Learned estimates of DFT results for materials that may not exist:

According to ML-r²SCAN, the (110) surface of WTc (Fd-3m) has a work function of 4.79 eV.
At the ML-r²SCAN level, Nb3NiAl2N (Fd-3m) shows a shear modulus of 141 GPa.
According to ML-r2SCAN+rVV10, amorphous 45.4In$_{2}$O$_{3}$-22.7Ga$_{2}$O$_{3}$-18.5ZnO-13.4SnO$_{2}$ (mol%) (remark: a learned potential made the glass) has a gravimetric density of 6.36 g/cm³.
At the ML-r²SCAN level, the (211) Cs$_{4}$W$_{2}$O$_{7}$ surface (Pnma, orthorhombic) shows a surface formation energy of 0.23 J/m2.
According to ML-r²SCAN, amorphous 69HfO$_{2}$-31PbO (mol%) (remark: a learned potential made the glass) has a DC dielectric constant of 20.8.
At the ML-r²SCAN level, C$_{6}$H$_{15}$N$_{3}$OP$_{2}$ (P-3, trigonal) shows a mean linear CTE at room temperature of 24.5 ppm/°C.
According to ML-r²SCAN, Y$_{11}$Tc$_{3}$Pt$_{2}$Au$_{4}$ (P4/mmm, tetragonal) has an estimated band gap of 0.00 eV.
According to ML-r²SCAN, LaAu$_{2}$ZnSi (I-4m2, tetragonal) has a B$_{0}$ of 107 GPa.
According to ML-r²SCAN, LiTa2N3 (P63/mcm) has a ΔH$_{f}$ of -1.28 eV per atom.
According to an ML model of a dielectric-dependent hybrid+SOC, CaSn$_{0.75}$Ge$_{0.25}$O$_{3}$/LaGa$_{0.5}$Sc$_{0.5}$O$_{3}$, pseudomorphic on Sr$_{0.5}$Ca$_{0.5}$ZrO$_{3}$(001) (remark: this method failed a lab check) has a valence band step from LaGa$_{0.5}$Sc$_{0.5}$O$_{3}$ to CaSn$_{0.75}$Ge$_{0.25}$O$_{3}$ of -0.55 eV.
According to ML-PBEsol, the (11-20) LaVPd$_{3}$ surface (P6$_{3}$/mmc, hexagonal) has a work function of 3.95 eV.
At the ML-r2SCAN+rVV10 level, I-42m Cu2HgGeS4(001) on F-43m GaP(110), fit 2 (remark: this method failed a lab check) shows an interface separation energy of 0.48 J/m2.
According to ML-r²SCAN, the (100) Na$_{2}$GaBO$_{4}$ surface (I-4, tetragonal) has a surface formation energy of 1.02 J/m2.
At the ML-PBEsol level, NaRh$_{5}$Zn$_{4}$ (Fm-3m, cubic) shows a shear modulus of 69 GPa.
According to ML-r²SCAN, Sc2Zn (Cmcm) has a ΔH$_{f}$ of -0.24 eV per atom.
According to ML-r2SCAN with HSE06 band edges, H in an interstitial position in ordered Sr$_{0.75}$Ca$_{0.25}$SiO$_{3}$ (P3, trigonal) (Δμ at the growth limit of lowest defect ΔH$_{f}$) (remark: further charges may be stable) has a formation energy for E$_{F}$ in the middle of the band gap of 1.07 eV.
At the ML-r2SCAN+rVV10 level, the (001) SnTeS$_{3}$ surface (Pnma, orthorhombic) (from the bulk band edges) shows a valence band maximum below the vacuum level of 5.35 eV.
According to ML-r²SCAN, Rh$_{4}$Sb$_{3}$Te$_{5}$ (R3, rhombohedral) has a Drude plasma energy ħΩ_p of 2.37 eV.
According to ML-r2SCAN+rVV10, the (103) K$_{2}$GaReN$_{4}$ surface (I-4, tetragonal) has a valence band maximum below the vacuum level of 3.42 eV.
At the ML-r2SCAN with HSE06's shift level, amorphous 58.7Nb$_{2}$O$_{5}$-41.3ZrO$_{2}$ (mol%) (remark: a learned potential made the glass; this method failed a lab check) shows an estimated optical band gap (Tauc) of 4.22 eV.
According to ML-r2SCAN+U and HSE06, CsCaOF$_{3}$ (Pbam, orthorhombic) has a low-frequency dielectric constant of 6.54.
According to ML-HSE06+SOC, InP/Si$_{0.375}$Ge$_{0.625}$, pseudomorphic on InP(001) (remark: this method failed a lab check) has a valence band step from Si$_{0.375}$Ge$_{0.625}$ to InP of -0.81 eV.
At the ML-r²SCAN level, the (110) Ta$_{3}$Tl$_{9}$Se$_{8}$S$_{4}$ surface (I-43m, cubic) shows a valence band maximum below the vacuum level of 5.40 eV.
At the ML-r2SCAN+rVV10 level, Th$_{3}$PI$_{3}$ (I4$_{1}$32, cubic) shows an estimated band gap of 0.00 eV.
According to ML-r2SCAN+rVV10 with HSE06 band edges, orthorhombic Pd$_{3}$S(001) on a cubic YN(100) substrate (remark: this method failed a lab check) has an n-type barrier height of 0.26 eV.
At the ML-r2SCAN+rVV10 level, a-Sb$_{21}$Ga$_{14}$Si$_{57}$S$_{8}$ (remark: a learned potential made the glass) shows a gravimetric density of 4.11 g/cm³.
At the ML-r²SCAN level, the (10-11) WGe$_{2}$ surface (P6$_{2}$22, hexagonal) shows a work function of 4.59 eV.
According to ML-r2SCAN+rVV10, Sc(OH)$_{2}$Cl (P2$_{1}$/m, monoclinic) has a B$_{0}$ of 52 GPa.
According to an ML model of a learned potential, amorphous Y95Sr5 oxynitride with 15% N has a specific mass of 4.75 g/cm³.
At the ML-r2SCAN+rVV10 level, amorphous 32.5La$_{2}$O$_{3}$-41.3HfO$_{2}$-14.3Al$_{2}$O$_{3}$-11.9Y$_{2}$O$_{3}$ (mol%) (remark: a learned potential made the glass) shows an E-modulus of 104 GPa.
According to ML-HSE06, a Se-on-As substitution in ordered Mg$_{0.5}$Zn$_{0.5}$SnAs$_{2}$ (I-4, tetragonal) (remark: further charges may be stable) has a (0/−) CTL above the VBM of 1.13 eV.
According to ML-r2SCAN with HSE06's shift, a-Si$_{0.7}$La$_{0.3}$O$_{1.19}$N$_{0.44}$ (remark: a learned potential made the glass; this method failed a lab check) has an estimated optical band gap (Tauc) of 4.98 eV.